Neither calculated nor measured, every value below is a machine-learned model's estimate of what the named method would find. Some random noise has been added.

Method: ML-HSE06; property: Eb for neutral defects (energy cost of separating the pair); structure: the gold-zirconium pair (Au(Ge)–Zrᵢ) in zincblende Si₀.₅Ge₀.₅ (chemically ordered alloy); value: 1.83 eV.
Method: ML-HSE06; property: binding energy (positive if they attract) (between neutral defects); structure: Ni on Si's site next to interstitial H in zinc-blende SiGe (F-43m, an ordered alloy); value: 2.2 eV.
ML-HSE06 puts the binding energy for neutral defects (isolated defects minus complex) for an Au–In defect pair (Au_{Si}–In_{Ge}) in zinc-blende SiGe (atomically ordered alloy) at 0.96 eV.
[ML-HSE06] The association energy for neutral pair from neutral constituents (energy released on pairing) for As on Ge's site next to Cd on Ge's site in diamond-cubic Ge (Fd-3m) is about 1.66 eV.
Within ML-HSE06, the interstitial-to-cluster binding energy for a single Ag interstitial held at a monovacancy with four Sn substituted in its first shell in α-Ge (remark: all defects neutral) comes to about 1.8 eV.
According to ML-HSE06, the binding energy (positive if they attract) (between neutral defects) for Cr on Ge's site next to interstitial B in diamond-cubic Ge (Fd-3m) equals 2.2 eV.
The predicted interstitial trapping energy for an interstitial Pt atom added to a vacancy with one P on neighbouring lattice sites in diamond-cubic germanium (Fd-3m) (remark: all defects neutral), using ML-HSE06, is 4.4 eV.
The trap binding energy (last interstitial only, all species neutral, positive if trapped) for the Al interstitial attached to the Sn4V complex in α-Ge, according to ML-HSE06, is about 3.7 eV.
Evaluating the binding energy (positive if they attract) (between neutral defects) for a defect pair of magnesium at a substitutional site and hydrogen in an interstitial position in germanium (Ge) with ML-HSE06 gives 1.8 eV.
For the interstitial binding energy (relative to the existing neutral cluster and a distant neutral interstitial, positive if bound) for the Nb_i defect added to the vacancy-centred Se4V cluster in diamond-cubic Ge, the ML-HSE06 value is 1.6 eV.
Result for Hf_Ge-Al_i in Ge, ML-HSE06 level, association energy for neutral defects (energy cost of separating the pair): 3.07 eV.
